Estimated by a model fitted to DFT

formula; space group; case; method; remark; result
wurtzite GaN; -; 1NN complex of a single Ga interstitial with an extra Fe atom between lattice sites; ML-estimated HSE06; -; binding energy of the complex formed via Fe_i(0) + Ga_i(+1) + e⁻ → Fe_i–Ga_i(0) 0.96 eV
wurtzite ZnO; P63mc; V_O defect next to the N_i defect; surrogate HSE06; shallow levels aren't counted; ε(+2/+1) measured down from the conduction band edge 2.26 eV
monoclinic HfO2; -; Mo_Hf substitutional defect with a single Y atom replacing Hf as its nearest neighbour; ML-estimated HSE06; -; pair binding energy at total charge -1 0.06 eV
zinc-blende SiGe; -; cobalt interstitial next to a K_i interstitial, an ordered alloy; ML-predicted HSE06; shallow levels aren't counted; +2/+1 level relative to the VBM 0.74 eV
α-Al2O3; -; mobile interstitial Zn with charge 0; ML-estimated HSE06; -; migration barrier 1.5 eV
α-quartz SiO2; -; Ca at a Si site next to Fe at a Si site; estimated HSE06; -; binding energy (positive if they attract) (Ca_Si(+1) + Fe_Si(+1) → Ca_Si–Fe_Si(+2)) 0.85 eV
anatase (TiO2); -; Sn_Ti-Sn_Ti pair; ML-HSE06; -; complex binding energy, Sn_Ti(0) + Sn_Ti(0) → Sn_Ti–Sn_Ti(0) -0.05 eV
4H-SiC; -; As substituting for C in the first coordination shell of Ti substituting for Si; ML-predicted HSE06; shallow levels aren't counted; ε(+1/0) − E_V 2.34 eV
zinc-blende GaAs; -; Si on the As sublattice as a nearest neighbour of Te occupying one As site; estimated HSE06; -; energy gain upon Si_As(-1) + Te_As(+1) → Si_As–Te_As(0) 0.28 eV
diamond cubic Si; Fd-3m; O on Si's site next to interstitial vanadium (V, which isn't a vacancy); ML-estimated DFT-HSE06; -; association energy for n-type limit, EF = Ec (positive means attraction) 2.31 eV
beta-Si3N4; -; nearest-neighbour configuration of Li occupying one Si site and a single Ti atom replacing Si; ML-predicted HSE06; -; binding energy associated with Li_Si(-1) + Ti_Si(0) → Li_Si–Ti_Si(-1) 0.57 eV
β-Ga2O3; -; nearest-neighbor pair of an extra, interstitial Co atom and Li substituting for Ga; estimated HSE06; -; binding energy in the neutral charge state 6.35 eV
diamond-cubic Ge; Fd-3m; C on Ge's site next to interstitial Mn; ML-predicted HSE06; -; neutral complex dissociation energy 0.36 eV
bulk hexagonal BN; -; nearest-neighbor pair of Na in place of one B atom and a Cl_N substitution; ML-HSE06; shallow levels aren't counted; location of ε(+2/+1) above the valence band edge 0.41 eV
zinc-blende BAs; -; carbon atom at an interstitial site beside a tantalum atom occupying a boron site; estimated HSE06; -; binding energy associated with Ta_B(0) + C_i(0) → Ta_B–C_i(0) 0.86 eV
diamond; -; vacant C site paired with an interstitial Li atom at nearest-neighbour distance; ML-predicted HSE06; -; association energy for v_C(-1) + Li_i(+1) → v_C–Li_i(0) 4.79 eV
zinc-blende GaP; F-43m; Cd at a Ga site paired with a Ti_Ga substitution; estimated HSE06; -; binding energy of the pair in charge state 0 0.47 eV
YF3; -; 0 state of mobile interstitial Pt, orthorhombic; ML-estimated HSE06; -; diffusion barrier 1.15 eV
fluorite CeO2; -; fluorine on the oxygen site beside arsenic substituting for cerium; surrogate HSE06; shallow levels aren't counted; 0/-2 level, VBM-referenced 3.13 eV
monoclinic ZrO2; P21/c; P substituting for O beside Nb substituting for Zr; ML-predicted HSE06; -; binding energy for all-neutral constituents 2.24 eV
ZrSiO4; I41/amd; S substituting O and migrating via a O vacancy with charge 0, zircon-type; estimated r2SCAN; -; kinetic barrier to long-range diffusion 3.97 eV
HfZrO4; Pc; Ba at a site normally held by Zr immediately neighbouring the W_Hf substitutional defect, an ordered alloy; ML-predicted HSE06; shallow levels aren't counted; ε(-5/-6) referenced to the valence band edge 5.51 eV
2H-WS2; -; Re_W-Se_S complex; surrogate HSE06; shallow levels aren't counted; ε(+1/0) above the valence band maximum 1.02 eV
InGaZnO4; P2/m; one Sc atom in place of a host Ga atom directly beside Re substituting for In, an ordered alloy; surrogate HSE06; -; binding energy (positive if they attract) (Fermi level at mid-gap) 0.07 eV